Neural-network predictions for possibly hypothetical materials (not simulated directly).

ML-r2SCAN predicts that Ag$_9$AlCa$_{15}$Mg$_4$Sn$_3$ (Cmm2) has an average sound speed v$_{avg}$ of 2.39 km/s. ML-r2SCAN+rVV10 predicts that TiN(001) on MoO2(100) (tugarinovite structure) (remark: this method failed a lab check) has a metal–substrate work of adhesion W$_a$ (not exceeding 2σ_metal) of 1.68 J m⁻². ML-HSE06 + spin-orbit coupling predicts that the junction between In$_{0.5}$Al$_{0.4375}$Ga$_{0.0625}$P and In$_{0.9375}$Al$_{0.0625}$P, (001) orientation, at the in-plane lattice constant of GaAs has a predicted bandgap of the first layer of 2.19 eV. ML-r2SCAN+rVV10 predicts that Al$_3$Ga$_4$Mn$_9$ (P4/mmm) has a ρ of 6.45 g cm⁻³. ML-r2SCAN gives Cd$_6$CuMg$_2$ (P4$_2$/mnm) an ε$_2$^inter(1.5 eV) of 33.6. ML-r2SCAN gives CuMgNiSc (F$\bar{4}$3m) a spontaneous magnetization of 0.032 T. ML-r2SCAN gives Ga$_2$Ru$_2$Y$_5$Zn$_2$ (C2/m) a colour parameter L* of 77.5. ML-r2SCAN+rVV10 predicts that SrNbO$_3$(010) [Pnma] on top of NaF(100) [Fm$\bar{3}$m] has a shortest interfacial contact distance of 2.27 Å.